Machine-learning estimates for real and hypothetical materials

Crystal & Symmetry & Case & Method & Remark & Result \\
\hline
amorphous Hf–Ge–Sb–S (61 at.% Hf, 30 at.% Ge, 3 at.% Sb and 6 at.% S) & - & - & ML-r2SCAN+rVV10 & a learned potential made the glass & Young's modulus (Y) 124 GPa \\
YTaO$_{4}$ (yttrium tantalate) & P2/c & Y–Ta exchange defect, charge: 0 & ML-r2SCAN meta-GGA & - & energy required to interchange two atoms on nearby lattice sites 2.56 eV \\
KP$_{3}$O$_{8}$ & P$\bar{3}$ & (10$\bar{1}$3) slab & ML-r2SCAN meta-GGA & - & E$_{surf}$ 0.52 J/m2 \\
Pt$_{2}$ThO$_{4}$ & I4$_{1}$/a & - & ML-r2SCAN meta-GGA & - & electron effective mass m* 1.41 m0 \\
LiBC & P63/mmc & - & ML-optB86b-vdW & - & predicted band gap 0.83 eV \\
amorphous Si50P30Li20 oxide & - & - & ML-r2SCAN meta-GGA & a learned potential made the glass & ε(0) 4.67 \\
Nb3Sb2Te5 & I-43m & P on Te's site & ML-DD-RSH-CAM & further charges may be stable & transition level ε(+1/0) measured from the VBM 0.23 eV \\
Ni$_{3}$Pb$_{2}$Te$_{2}$ bilayer & - & - & ML-r2SCAN+rVV10 & this method failed a lab check & work of separation 0.483 J/m2 \\
Pt(100) (Fm$\bar{3}$m)/V$_{2}$Se$_{9}$(110) (C2/c) & - & - & ML-r2SCAN+rVV10 with HSE06 band edges & this method failed a lab check & n-type Schottky barrier 0.97 eV \\
amorphous Hf–Te–Se (8 at.% Hf, 73 at.% Te and 19 at.% Se) & - & - & ML-r2SCAN+D3 & a learned potential made the glass & E$_{form}$ -0.02 eV/atom \\
V$_{2}$AlC(10$\bar{1}$0) (P6$_{3}$/mmc) on TlI(010) (Cmcm) & - & - & ML-r2SCAN+rVV10 & this method failed a lab check & work of separation 0.57 J/m2 \\
Sr$_{2}$ScTaO$_{6}$ & I4/m & - & ML-r2SCANh & - & ε$_{s}$ 33.5 \\